Surrogate-model predictions

Calculations on O substituting for N in the first coordination shell of the Na_i defect in wurtzite AlN with ML-estimated HSE06 (remark: shallow levels aren't counted) yield a +2/0 level, VBM-referenced of 4.11 eV. Calculations on the As-on-Mg substitution as a nearest neighbour of Be at a site normally held by Mg in rock-salt MgO with estimated HSE06 (remark: shallow levels aren't counted) yield a transition level above valence band (+3/+2) of 2.19 eV. With surrogate HSE06, we obtain for the 1NN complex of the Mg_B substitutional defect with the Sn-on-B substitution in h-BN (P63/mmc) (remark: shallow levels aren't counted) a transition level above valence band (+1/0) of 1.42 eV. Calculations on the Mo_Ga-Cl_i pair in wurtzite GaN with estimated HSE06 (remark: shallow levels aren't counted) yield a transition level above valence band (+3/+2) of 0.65 eV. Calculations on Se on the O sublattice with one F atom in an interstitial position as its nearest neighbour in monoclinic HfO2 with ML-estimated HSE06 (remark: shallow levels aren't counted) yield a transition level above valence band (+6/+5) of 0.15 eV. Calculations on beryllium on the aluminum site next to carbon in place of one aluminum atom in alpha-Al2O3 with ML-predicted HSE06 (remark: shallow levels aren't counted) yield a +1/0 thermodynamic level (from VBM) of 1.28 eV. With ML-HSE06, we obtain for a single Ca atom replacing Hf next to one O atom in an interstitial position in HfZrO4 (Pc) (an ordered alloy) (remark: shallow levels aren't counted) a transition level for -2/-4 relative to the VBM of 2.56 eV. With ML-predicted HSE06, we obtain for a complex of a vacancy on the Ga site and an extra, interstitial Co atom in zinc-blende GaP (F-43m) (remark: shallow levels aren't counted) a transition level above valence band (+1/0) of 0.01 eV. With ML-predicted HSE06, we obtain for P substituting for As next to Ba at a site normally held by Ga in zinc-blende GaAs (F-43m) (remark: shallow levels aren't counted) a thermodynamic +1/0 level above the valence band of 0.26 eV. With ML-HSE06, we obtain for Sn at a site normally held by Ga paired with the Mo-on-Ga substitution at nearest-neighbour distance in β-Ga2O3 (remark: shallow levels aren't counted) a +3/+2 level, VBM-referenced of 1.71 eV. Calculations on the first-neighbour pair formed by interstitial N and an empty As lattice site in zinc-blende AlAs with estimated HSE06 (remark: shallow levels aren't counted) yield a transition level above valence band (+2/+1) of 0.5 eV. Calculations on the S_O-N_i complex in α-quartz SiO2 (P3221) with ML-estimated HSE06 (remark: shallow levels aren't counted) yield a 0/-1 charge-state transition energy above the VBM of 4.22 eV. Calculations on the La vacancy in the first coordination shell of the Ni-on-La substitution in rhombohedral LaAlO3 with ML-predicted HSE06 (remark: shallow levels aren't counted) yield a ε(-5/-6) above the valence band maximum of 5.26 eV. With estimated HSE06, we obtain for a vacancy left by a missing In atom in the first coordination shell of Hf occupying one In site in bixbyite In2O3 (remark: shallow levels aren't counted) a transition level above valence band (+2/+1) of 0.49 eV. Calculations on copper on the zinc site beside copper replacing a zinc atom in wurtzite ZnO with estimated HSE06 (remark: shallow levels aren't counted) yield a +1/0 ionization level above the VBM of 0.23 eV. Calculations on Mn on La's site next to Sr on La's site in hexagonal La2O3 (P-3m1) with estimated HSE06 (remark: shallow levels aren't counted) yield a location of ε(+1/0) above the valence band edge of 0.85 eV. With surrogate HSE06, we obtain for a complex of In on the Si sublattice and K substituting for Si at nearest-neighbour separation in c-Si (remark: shallow levels aren't counted) a (-1/-2) level measured from the valence band maximum of 1.1 eV. Calculations on the nearest-neighbour configuration of S at a site normally held by C and one Sr atom in place of a host Si atom in 3C-SiC with ML-HSE06 (remark: shallow levels aren't counted) yield a +2/+1 level, VBM-referenced of 0.25 eV. Calculations on substitutional tin on the silicon sublattice beside boron substituting for silicon in zircon-type HfSiO4 with ML-estimated HSE06 (remark: shallow levels aren't counted) yield a thermodynamic charge transition level (+1/0) from the valence band of 0.84 eV. Calculations on the Re_Si-Cl_i complex in sinoite (Si2N2O) with estimated HSE06 (remark: shallow levels aren't counted) yield a transition level above valence band (+3/+2) of 0.03 eV. With estimated HSE06, we obtain for the first-neighbour pair formed by Cl at an interstitial site and substitutional N on the C site in diamond (remark: shallow levels aren't counted) a thermodynamic charge transition level (0/-1) from the valence band of 5.1 eV. With ML-HSE06, we obtain for a vacancy on the In sublattice next to the Ga monovacancy in crystalline InGaZnO4, with Ga and Zn ordered in rows (remark: shallow levels aren't counted) a ε(-3/-6) above the valence band maximum of 2.56 eV. Calculations on a complex of Si replacing a Sn atom and interstitial F in rutile SnO2 (P42/mnm) with ML-HSE06 (remark: shallow levels aren't counted) yield a thermodynamic 0/-1 level above the valence band of 1.57 eV. With ML-predicted HSE06, we obtain for a complex of tungsten in place of one zirconium atom and a Ni_i interstitial in monoclinic ZrO2 (remark: shallow levels aren't counted) a transition level above valence band (+2/+1) of 3.01 eV.